- TaNbO₅ (P2): ML-r2SCAN estimated gap slope with log volume -1.63 eV
- C₁₂H₈CaN₂O₄ (C2/c): ML-r2SCAN+rVV10 estimated gap slope with log volume 1.40 eV
- KCo(CO₃)₂ (R3̄): ML-r2SCAN+U estimated gap slope with log volume -1.35 eV
- BaCaMgSbP (Cmc2₁): ML-r2SCAN estimated gap slope with log volume 1.90 eV